# Estimates from a network trained on simulations for known or invented materials

Task: estimate the ML-r²SCAN result for hexagonal Ag1 Ni2 Zr2 in P6_3mc.
Answer: lateral contraction ratio ν 0.343

Q: What does ML-r²SCAN give for Ga2Ge2O7 in Fd-3m?
A: The lateral contraction ratio ν is 0.311.

Task: estimate the ML-r2SCAN+rVV10 result for InCoS3 in Cmc21.
Answer: lateral contraction ratio ν 0.294

Q: What does ML-r²SCAN give for cubic Ga9 Mn5 Pt6 in Fm-3m?
A: The lateral contraction ratio ν is 0.364.

Q: What does ML-r²SCAN give for monoclinic As2 F2 O5 Rb2 in C2/c?
A: The lateral contraction ratio ν is 0.299.

Q: What does ML-r²SCAN give for rhombohedral Mn4 Pt1 Rh3 in R-3m?
A: The lateral contraction ratio ν is 0.299.

Task: estimate the ML-r²SCAN result for hexagonal Au1 Ga2 Rh1 Zn4 in P-6m2.
Answer: lateral contraction ratio ν 0.348

Task: estimate the ML-r2SCAN+rVV10 result for Sn3C2Te6 in R-3m.
Answer: lateral contraction ratio ν 0.297

Q: What does ML-r²SCAN give for tetragonal Au2 Ge1 Sb2 in P4/n?
A: The lateral contraction ratio ν is 0.379.

Q: What does ML-r2SCAN+rVV10 give for orthorhombic As2 S2 Sr5 in Fmmm?
A: The lateral contraction ratio ν is 0.271.

Task: estimate the ML-r2SCAN+rVV10 result for hexagonal As2 Pd1 Pr2 in P6_3mc.
Answer: lateral contraction ratio ν 0.297

Q: What does ML-r²SCAN give for rhombohedral In4 Mg1 S8 Sn1 in R3m?
A: The lateral contraction ratio ν is 0.376.

Q: What does ML-r²SCAN give for hexagonal Co5 Nb1 in P-6m2?
A: The lateral contraction ratio ν is 0.343.

Q: What does ML-r2SCAN+rVV10 give for triclinic Bi11 Ce1 H9 I2 Se7 in P-1?
A: The lateral contraction ratio ν is 0.291.

Task: estimate the ML-r²SCAN result for monoclinic Cr3 Ga1 Ta1 in Cm.
Answer: lateral contraction ratio ν 0.202

Task: estimate the ML-r2SCAN+rVV10 result for triclinic Al1 Co5 S6 in P1.
Answer: lateral contraction ratio ν 0.278

Task: estimate the ML-r²SCAN result for tetragonal Al4 As2 Co1 Cr2 in I4/mmm.
Answer: lateral contraction ratio ν 0.241

Q: What does ML-r²SCAN give for orthorhombic Bi2 Ca1 O6 Si1 in Cmc2_1?
A: The lateral contraction ratio ν is 0.268.

Task: estimate the ML-r²SCAN result for monoclinic B1 N5 Sc4 in Cc.
Answer: lateral contraction ratio ν 0.250

Q: What does ML-r2SCAN+rVV10 give for orthorhombic Cu1 Ni1 Si2 Sr2 in Pmmm?
A: The lateral contraction ratio ν is 0.267.

Task: estimate the ML-r²SCAN result for tetragonal B10 Ir6 La1 Pd3 W4 in P4/mmm.
Answer: lateral contraction ratio ν 0.302

Q: What does ML-r2SCAN+rVV10 give for SbAs3S6 in P21/m?
A: The lateral contraction ratio ν is 0.296.

Task: estimate the ML-r²SCAN result for monoclinic Au2 P2 Te1 in C2/m.
Answer: lateral contraction ratio ν 0.338

Task: estimate the ML-r²SCAN result for orthorhombic Cd1 O4 Sr3 in Pmmm.
Answer: lateral contraction ratio ν 0.264